Machine-learning estimates, not calculations

Crystal  Symmetry  System  Method  E<sub>b</sub> (positive if bound) for Fermi level at the conduction band minimum [eV]
alpha-quartz germanium(IV) oxide  P3<sub>1</sub>21, No. 152  Ta<sub>Ge</sub>-Na<sub>i</sub> complex  ML-predicted DFT-HSE06  1.28